Surrogate-model predictions

With ML-predicted r2SCAN+rVV10, we obtain for I-42m V3S(110) on P63/mmc CrSb(10-10) a work of separation of 2.01 J/m². Calculations on P63mc MoN(10-11) on Pnnm OsP2(010) with ML-predicted r2SCAN+rVV10 (remark: this method failed a lab check: work of separation) yield a work of separation of 2.86 J/m². Calculations on an orthorhombic LaScO$_3$(001)/hexagonal WSe$_2$(0001) stack with ML-predicted r2SCAN+rVV10 yield a work of separation of 0.43 J/m². With ML-predicted r2SCAN+rVV10, we obtain for Im-3m K(100) on Pm-3m Cu3Au(100) a work of separation of 1.21 J/m². With ML-predicted r2SCAN+rVV10, we obtain for a cubic SrTl(111)/rhombohedral YOF(0001) stack (remark: this method failed a lab check: work of separation) a work of separation of 0.54 J/m². Calculations on an orthorhombic FeAl$_3$Si$_2$(001)/tetragonal Cs$_2$HgO$_2$(001) stack with ML-predicted r2SCAN+rVV10 (remark: this method failed a lab check: work of separation) yield a work of separation of 1.8 J/m². Calculations on a B1 KI(100)/rhombohedral CaMgC$_2$O$_6$(10$\bar{1}$4) stack with ML-predicted r2SCAN+rVV10 yield a work of separation of 0.38 J/m². With ML-predicted r2SCAN+rVV10, we obtain for Cmce CoGe2(110) on R-3m RbDyO2(10-14) (remark: this method failed a lab check: work of separation) a work of separation of 0.98 J/m².